Values estimated by a neural network

| formula | space group | case | functional | remark | result |
|---|---|---|---|---|---|
| amorphous SiO2/HfO2 with an oxide layer of 50% Ca and 50% Mo | - | - | ML-DFT-r2SCAN | a learned potential made the glass; this method failed a lab check; the HfO2 is largely crystalline | ΔVT -0.518 V |
| titanium disulfide/ML WSi₂N₄ contact | - | - | ML-r2SCAN+rVV10 with HSE06 band edges | this method failed a lab check | electron Schottky barrier 2.38 eV |
| Ag2CdGeSe4 | I-42m | Dy on Ge's site | ML-r2SCAN+rVV10 with HSE06 band edges | further charges may be stable; 4f levels left out | charge-state transition level (0/1−) referenced to the VBM 0.11 eV |
| Sb3TeS2 | P-3m1 | - | ML-vdW-DF-cx | - | predicted E_gap 0.00 eV |
| Zr₂Sb₂H(001) surface | C2/m | - | ML-DFT-r2SCAN | - | work function Φ 4.09 eV |
| Al₂SrAs₂(101̄4) surface | R3̄m | - | ML-DFT-r2SCAN | - | ionization potential (IP) 3.22 eV |
| amorphous Nb-B-Al-O (cation ratio Nb:B:Al = 50:32:18) | - | - | ML-r2SCAN+rVV10 | a learned potential made the glass | elastic modulus 64 GPa |
| ordered Hf₀.₈₇₅Zr₀.₁₂₅O₂ | P1̄ | point defect Ta_Hf | ML-DFT-HSE06 | further charges may be stable | charge-state transition level (1+/0) referenced to the VBM 4.42 eV |
| lead titanate (210) (P4mm)/indium monoselenide (0001) (P6̄m2) stack | - | - | ML-r2SCAN+rVV10 with HSE06 band edges | - | barrier height for holes going from PbTiO₃ to InSe -0.01 eV |
| barium indate (100) (Ima2) grown on silica(001) (P4₁2₁2) | - | - | ML-r2SCAN+rVV10 | this method failed a lab check | work of separation per unit area 2.79 J/m2 |
| MgCu₂GeTe₄ | I4̄2m | point defect Zr_Mg, growth conditions most conducive to defect formation | ML-r2SCAN+rVV10 with HSE06 band edges | further charges may be stable | energy of defect formation with the Fermi level at the gap centre 1.78 eV |
| InBaC(210) surface | P4₂/mmc | - | ML-DFT-r2SCAN | - | work function Φ 2.52 eV |
| Sr4Hf2Nb2O13 | P1 | - | ML-DFT-r2SCAN | - | enthalpy of formation -3.42 eV per atom |
| K2Pd3S4 | Fddd | temperature: 300 | ML-r2SCAN+rVV10 | - | direction-averaged phonon thermal conductivity of the isotopically pure crystal at 300 K from the Boltzmann transport equation with r2SCAN 1.60 W/m-K |
| sodium tantalate (001) with a copper(111) overlayer | - | - | ML-r2SCAN+rVV10 with HSE06 band edges | - | electron Schottky barrier 0.22 eV |
| Sc5C2 | C2/m | - | ML-DFT-r2SCAN | - | free-carrier plasma frequency 1.70 eV |
| InAlP (In fraction 0.75)/InGaAs (In fraction 0.4375) interface, coherently strained to (110)-oriented GaAs | - | - | ML-HSE06 with spin–orbit coupling | this method failed a lab check | barrier height for holes going from In₀.₇₅Al₀.₂₅P to In₀.₄₃₇₅Ga₀.₅₆₂₅As -0.67 eV |
| O-terminated diamond(111)/niobium monoboride interface | - | - | ML-r2SCAN with HSE06 band edges | this method failed a lab check | electron Schottky barrier 3.35 eV |
| CsHTe | Amm2 | - | ML-DFT-r2SCAN | - | electronic contribution to the dielectric constant from r2SCAN 4.41 |
| RuMgNa₂H₆ | P3̄m1 | evaluated at temperature T = 300 K | ML-DFT-r2SCAN | - | isotope-pure lattice thermal conductivity (LTC) 6.0 W/m-K |
| indium phosphide (001)/TaPt₂ interface | - | - | ML-DFT-r2SCAN | - | interfacial energy 0.88 J/m2 |
| amorphous Hf-Si-Y-Sc-O (cation ratio Hf:Si:Y:Sc = 33:30:29:8) | - | - | ML-DFT-r2SCAN | a learned potential made the glass | εs 13.7 |
| SnGaBa₂ | Fm3̄m | - | ML-DFT-r2SCAN | - | free-carrier plasma frequency 4.00 eV |
| lithium selenide (110) (Fm3̄m)/beryllium sulfide (110) (F4̄3m) stack | - | - | ML-r2SCAN+rVV10 with HSE06 band edges | - | barrier height for holes going from Li₂Se to BeS 0.52 eV |